Estimates from a network trained on simulations for possibly hypothetical materials:

## YSc2N3 (space group Pbcn), yttrium diffusing interstitially, ion charge: 3, path: the easiest
ML-r²SCAN on a learned potential's paths results
migration energy: 1.24 eV

## CaNi (space group Pm-3m), calcium diffusion via vacancies, path: the easiest
ML-r²SCAN on a learned potential's paths results
migration energy: 0.31 eV

## Cu2MgSe2 (space group Pnnm), magnesium diffusion via vacancies, ion charge: 2, path: the easiest
ML-HSE06 on a learned potential's paths results
migration energy: 0.75 eV

## Tl2SiS3 (space group Cmc2_1), thallium diffusing interstitially, ion charge: 1, path: the easiest
ML-r²SCAN on a learned potential's paths results
migration energy: 0.13 eV

## SrSi4O9 (space group P-6c2), Sr migration by the interstitial mechanism, charge: 2, path: the easiest
ML-r²SCAN on a learned potential's paths results
migration energy: 3.33 eV

## RuVO4 (space group Cc), O migration by the vacancy mechanism, path: the easiest
ML-r²SCAN+U on a learned potential's paths results
migration energy: 1.17 eV

## CsLiTe (space group P4/nmm), lithium diffusion via vacancies, ion charge: 1, path: the easiest
ML-HSE06 on a learned potential's paths results
migration energy: 0.59 eV

## SrCa5Mg26O32 (space group Pm), calcium diffusion via vacancies, ion charge: 3, path: the easiest
ML-r²SCAN on a learned potential's paths results
migration energy: 2.20 eV